ML-HSE06 on a learned potential's paths predicts that interstitial selenium (Se_i) diffusion in tetragonal ordered Hg0.2Zn0.8Se [No. 119] (path: the easiest) has a migration barrier of 0.33 eV.
ML-r2SCAN gives a lanthanum dihydride/silicon (111) stack, with Te segregated at the interface an interface energy of -0.23 J/m².
ML-r²SCAN+rVV10 predicts that platinum (001)/diniobium carbide (0001) (anti-CdI2 type) (remark: this method failed a lab check) has a work of separation of 6.16 J/m².
ML-r²SCAN+rVV10 with HSE06 band edges gives osmium (0001)/potassium chloride (001) (rock salt type) an electron barrier of 3.30 eV.
ML-r²SCAN+rVV10 gives monoclinic Bi2OF4 [No. 11] a hole mass of 3.04 m_e.
ML-r2SCAN predicts that orthorhombic W2Ni3B5 [No. 44] has an energy of formation of -0.31 eV/atom.
ML-r²SCAN+rVV10 with HSE06 band edges predicts that hexagonal manganese telluride (10-12) covered by titanium disilicide (111) [Fddd] (remark: this method failed a lab check) has an electron barrier of 0.81 eV.
ML-r²SCAN and r²SCAN+rVV10 predicts that monoclinic Sr6H3KN2O4 [No. 9] has a static permittivity of 13.8.
ML-DD-RSH-CAM predicts that a vacant sulfur site (Va_S) in monoclinic Sr2HgSiTe3S [No. 8] (remark: further charges may be stable) has a transition level above valence band (0/-1) of 1.57 eV.
ML-r²SCAN+rVV10 predicts that monoclinic C6H9Cl3O3 [No. 11] has a hole mass of 5.1 m_e.
ML-r²SCAN+rVV10 predicts that Si0.76Al0.16B0.08O0.75N0.75 glass (remark: a learned potential made the glass) has a formation energy of -1.93 eV/atom.
ML-r²SCAN+rVV10 gives an orthorhombic BaTmO2Br(010) slab [No. 63] (remark: 4f levels left out) an ionization energy of 6.40 eV.
ML-r2SCAN predicts that monoclinic Ta6Nb4Al2B3Mo3 [No. 8] has an energy of formation of -0.42 eV/atom.
ML-r²SCAN+rVV10 predicts that an isolated Mg solute atom in rhombohedral Te [No. 166] has a heat of solution from its element of -1.35 eV.
ML-r2SCAN gives Ti6S2In [P-62m] (remark: without LO-TO splitting) a top optical phonon of 378 cm-1.
ML-r2SCAN gives trigonal Ra4Sr7Si2P3N15 [No. 147] an estimated band gap of 2.01 eV.